Approximate values: calculated results with some random noise added.

The table lists the approximate r²SCAN+rVV10 with HSE06 band edges VBO (Te₂SO₇ relative to CdZnTe₂) for the orthorhombic Te₂SO₇(010)/tetragonal CdZnTe₂(001) [zincblende (100)] interface as about -4.5 eV.
For the VBO (Mo₀.₇₅W₀.₂₅S₂ relative to MoSeTe) of MoSeTe/MoₓW₁₋ₓS₂ (x = 0.75) bilayer (remark: this method failed a lab check: barrier for holes), approximate r²SCAN+rVV10 with HSE06 band edges yields about -1.61 eV.
Here the VBO (Zn₀.₂₅Mg₀.₇₅Se relative to Hg₀.₃₁₂₅Cd₀.₆₈₇₅S) for the ZnₓMg₁₋ₓSe (x = 0.25)/HgₓCd₁₋ₓS (x = 0.3125) interface, strained to InP (001) is given by approximate HSE06 with spin–orbit coupling as -0.3 eV.
The approximate r²SCAN+rVV10 with HSE06 band edges result for the CBO (MoSSe relative to Mo₀.₂₅W₀.₇₅Te₂) of MoSSe/MoₓW₁₋ₓTe₂ (x = 0.25) bilayer is about -0.20 eV.
The approximate HSE06 hybrid DFT value of the segregation energy from bulk In₀.₂₅Ga₀.₇₅N for As in place of N at the interface of In0.25Ga0.75N on GaN(0001) (2.85×10¹⁴ per cm²) is -0.14 eV.
In this work, the ΔE_seg (bulk Si → interface) for a substitutional P impurity (Ge or Si site) at the Ge-on-Si(111) interface (1.95×10¹⁴ cm⁻²) at the approximate r2SCAN meta-GGA level is 0.06 eV.
In the case of F on O's site next to a vacancy of Ti in rutile TiO2 (P42/mnm) (remark: sensitive to the host's soft mode; F_O–v_Ti can rearrange into a lower defect), the lowest obtained energy ΔE_min at 3.49 Å defect spacing and charge -3, measured from the closest-pair configuration from approximate r2SCAN meta-GGA is about 0.6 eV.
We report the approximate HSE06 hybrid DFT E_bind for neutral defects (isolated defects minus complex) for In on Ga's site next to Mn on Ga's site in wurtzite GaN (P63mc) as 0.38 eV.
Question: For interstitial W diffusion in diamond-cubic Ge (#227, +1 charge state, unpaired electrons: 1) (remark: The search reached its limit of time before it had tried every likely hop, so a lower path is likelier than usual; If the spin changes on the way, to 3 unpaired electrons, the barrier in r2SCAN in the smaller cell could be as low as 0.66 eV), what is the migration barrier in all three dimensions in approximate r2SCAN meta-GGA? Answer: 0.7 eV.
Approximate r2SCAN meta-GGA puts the impurity-induced band-offset change (Ge minus Si) for Pb in place of Ge or Si at the interface of Ge on Si(110) (1.59×10¹⁴ per cm²) at 0.0 eV.
For the (0/−1) charge transition level above the VBM of B-site Si adjacent to a vacant N site in hexagonal BN (remark: Si_B–v_N(0) has rearranged away from the named sites), approximate PBE0 yields about 4.35 eV.
Modelling F as an interstitial at the interface of GaAs on Ge(110) (1.46×10¹⁴ per cm²) with approximate HSE06 hybrid DFT, one finds that the ΔE_seg (bulk Ge → interface) is about -0.32 eV.
With the approximate HSE06 hybrid DFT functional, the E_bind for neutral defects (isolated defects minus complex) for Ga-site Fe adjacent to F at an interstitial site in wurtzite GaN (#186) (remark: Fe_Ga–F_i can rearrange into a lower defect; F_i can rearrange into a lower defect) works out to 0.4 eV.
Approximate HSE06 hybrid DFT ΔEm ([0 0 1] direction) for interstitial Pd diffusion in α-quartz SiO₂ (#154, +1 charge state, unpaired electrons: 1): about 0.7 eV.
At the approximate HSE06 hybrid DFT level, the ΔE_seg (bulk Si → interface) for the Si₀.₅Ge₀.₅/Si(001) heterojunction with Pb on an interfacial Ge or Si site (1.69×10¹⁴ cm⁻²) (remark: the alloy is an ordered stand-in) is -0.1 eV.
With exchange and correlation described by approximate r2SCAN meta-GGA, the site energy w.r.t. the main interface site (substitutional, bulk-like Si) for the Si₀.₅Ge₀.₅/Si(001) heterojunction with C on an interfacial Ge or Si site (1.69×10¹⁴ cm⁻²) (remark: the alloy is an ordered stand-in) is 0.10 eV.
Entry for a Σ7(123) grain boundary in Mo, second form, with C for its tight atom: approximate r²SCAN (VASP, on a learned potential's structure, cutoff ev: 450, mesh ang: 32, semicore: True) segregation energy per defect = about -2.6 eV.
Our approximate HSE06 hybrid DFT estimate of the E_bind for neutral defects (isolated defects minus complex) for substitutional Ga adjacent to substitutional Te in c-Si is about 2.22 eV.
